{"formula": "SrSnO3/LaScO3 on BiScO3(001)", "xc": "an ML model of a dielectric-dependent hybrid + spin-orbit coupling", "remark": "this method failed a lab check", "electron barrier from SrSnO3 into LaScO3 [eV]": 2.51}
{"formula": "β-In0.25Ga1.75O3/β-Al1.5In0.5O3 interface on a (010) β-Al0.5Ga1.5O3 substrate", "xc": "an ML model of a dielectric-dependent hybrid + spin-orbit coupling", "remark": "this method failed a lab check", "electron barrier from β-In0.25Ga1.75O3 into β-Al1.5In0.5O3 [eV]": 1.05}
{"formula": "YScO3/Ba0.5Sr0.5Zr0.25Hf0.75O3 interface on a (001) BaSn0.5Ge0.5O3 substrate", "xc": "an ML model of a dielectric-dependent hybrid + spin-orbit coupling", "remark": "this method failed a lab check", "electron barrier from YScO3 into Ba0.5Sr0.5Zr0.25Hf0.75O3 [eV]": -1.12}
{"formula": "β-Al1.25Ga0.75O3/β-Al0.75In0.5Ga0.75O3 on β-Ga2O3(001)", "xc": "an ML model of a dielectric-dependent hybrid + spin-orbit coupling", "remark": "this method failed a lab check", "electron barrier from β-Al1.25Ga0.75O3 into β-Al0.75In0.5Ga0.75O3 [eV]": -1.04}
{"formula": "β-Al0.5In0.5GaO3/β-Al0.5Ga1.5O3 interface on a (010) β-Al0.25Ga1.75O3 substrate", "xc": "an ML model of a dielectric-dependent hybrid + spin-orbit coupling", "remark": "this method failed a lab check", "electron barrier from β-Al0.5In0.5GaO3 into β-Al0.5Ga1.5O3 [eV]": 0.64}
{"formula": "BiGaO3/Sr0.5Pb0.5HfO3 interface on a (001) K0.5Ag0.5NbO3 substrate", "xc": "an ML model of a dielectric-dependent hybrid + spin-orbit coupling", "remark": "this method failed a lab check", "electron barrier from BiGaO3 into Sr0.5Pb0.5HfO3 [eV]": 0.83}
{"formula": "PbGeO3/BaZr0.5Sn0.5O3 interface on a (001) La0.5Y0.5Al0.5Lu0.5O3 substrate", "xc": "an ML model of a dielectric-dependent hybrid + spin-orbit coupling", "remark": "this method failed a lab check", "electron barrier from PbGeO3 into BaZr0.5Sn0.5O3 [eV]": 3.95}
{"formula": "β-Al1.5Ga0.5O3/β-Al1.5In0.5O3 on β-Ga2O3(010)", "xc": "an ML model of a dielectric-dependent hybrid + spin-orbit coupling", "remark": "this method failed a lab check", "electron barrier from β-Al1.5Ga0.5O3 into β-Al1.5In0.5O3 [eV]": -0.66}
{"formula": "La0.5Y0.5ScO3/BiGaO3 interface on a (001) BaZrO3 substrate", "xc": "an ML model of a dielectric-dependent hybrid + spin-orbit coupling", "remark": "this method failed a lab check", "electron barrier from La0.5Y0.5ScO3 into BiGaO3 [eV]": -2.33}
{"formula": "β-AlGaO3/β-Al0.75In0.25GaO3 interface on a (−201) β-In0.25Ga1.75O3 substrate", "xc": "an ML model of a dielectric-dependent hybrid + spin-orbit coupling", "remark": "this method failed a lab check", "electron barrier from β-AlGaO3 into β-Al0.75In0.25GaO3 [eV]": -0.25}
{"formula": "NaTaO3/SrSnO3 interface on a (001) BiAlO3 substrate", "xc": "an ML model of a dielectric-dependent hybrid + spin-orbit coupling", "remark": "this method failed a lab check", "electron barrier from NaTaO3 into SrSnO3 [eV]": 0.07}
{"formula": "SrTiO3/PbSnO3 interface on a (001) La0.5Bi0.5AlO3 substrate", "xc": "an ML model of a dielectric-dependent hybrid + spin-orbit coupling", "remark": "this method failed a lab check", "electron barrier from SrTiO3 into PbSnO3 [eV]": 0.13}
{"formula": "LaGaO3/CaTi0.75Ge0.25O3 interface on a (001) LaScO3 substrate", "xc": "an ML model of a dielectric-dependent hybrid + spin-orbit coupling", "remark": "this method failed a lab check", "electron barrier from LaGaO3 into CaTi0.75Ge0.25O3 [eV]": -1.54}
{"formula": "KNbO3/Ba0.5Pb0.5TiO3 interface on a (001) LaScO3 substrate", "xc": "an ML model of a dielectric-dependent hybrid + spin-orbit coupling", "remark": "this method failed a lab check", "electron barrier from KNbO3 into Ba0.5Pb0.5TiO3 [eV]": 0.31}
{"formula": "BaZr0.25Hf0.75O3/CaHfO3 on PbHfO3(001)", "xc": "an ML model of a dielectric-dependent hybrid + spin-orbit coupling", "remark": "this method failed a lab check", "electron barrier from BaZr0.25Hf0.75O3 into CaHfO3 [eV]": 0.94}
{"formula": "Sr0.5Pb0.5TiO3/K0.5Na0.5SbO3 interface on a (001) LaScO3 substrate", "xc": "an ML model of a dielectric-dependent hybrid + spin-orbit coupling", "remark": "this method failed a lab check", "electron barrier from Sr0.5Pb0.5TiO3 into K0.5Na0.5SbO3 [eV]": -1.96}
{"formula": "β-Ga2O3/β-Al0.75In0.5Ga0.75O3 interface on a (−201) β-In0.5Ga1.5O3 substrate", "xc": "an ML model of a dielectric-dependent hybrid + spin-orbit coupling", "remark": "this method failed a lab check", "electron barrier from β-Ga2O3 into β-Al0.75In0.5Ga0.75O3 [eV]": 0.42}
{"formula": "Ba0.5Ca0.5Zr0.25Sn0.75O3/PbZr0.25Ti0.75O3 interface on a (001) SrZrO3 substrate", "xc": "an ML model of a dielectric-dependent hybrid + spin-orbit coupling", "remark": "this method failed a lab check", "electron barrier from Ba0.5Ca0.5Zr0.25Sn0.75O3 into PbZr0.25Ti0.75O3 [eV]": -0.97}
{"formula": "Ba0.5Pb0.5HfO3/AgNbO3 interface on a (001) LSAT substrate", "xc": "an ML model of a dielectric-dependent hybrid + spin-orbit coupling", "remark": "this method failed a lab check", "electron barrier from Ba0.5Pb0.5HfO3 into AgNbO3 [eV]": -1.52}
{"formula": "β-Al1.5Ga0.5O3/β-Al0.25In0.25Ga1.5O3 interface on a (−201) β-Al1.25In0.25Ga0.5O3 substrate", "xc": "an ML model of a dielectric-dependent hybrid + spin-orbit coupling", "remark": "this method failed a lab check", "electron barrier from β-Al1.5Ga0.5O3 into β-Al0.25In0.25Ga1.5O3 [eV]": -1.15}
{"formula": "PbHfO3/LaAl0.25Y0.75O3 interface on a (001) LaLu0.75Y0.25O3 substrate", "xc": "an ML model of a dielectric-dependent hybrid + spin-orbit coupling", "remark": "this method failed a lab check", "electron barrier from PbHfO3 into LaAl0.25Y0.75O3 [eV]": 2.67}
{"formula": "BiGaO3/SrTiO3 interface on a (001) LaIn0.5Lu0.5O3 substrate", "xc": "an ML model of a dielectric-dependent hybrid + spin-orbit coupling", "remark": "this method failed a lab check", "electron barrier from BiGaO3 into SrTiO3 [eV]": -0.04}
{"formula": "β-Al0.5In0.25Ga1.25O3/β-Al1.5In0.5O3 on β-Al1.25Ga0.75O3(001)", "xc": "an ML model of a dielectric-dependent hybrid + spin-orbit coupling", "remark": "this method failed a lab check", "electron barrier from β-Al0.5In0.25Ga1.25O3 into β-Al1.5In0.5O3 [eV]": 0.60}
{"formula": "LaGaO3/NaTa0.5Nb0.5O3 interface on a (001) BaSnO3 substrate", "xc": "an ML model of a dielectric-dependent hybrid + spin-orbit coupling", "remark": "this method failed a lab check", "electron barrier from LaGaO3 into NaTa0.5Nb0.5O3 [eV]": -1.64}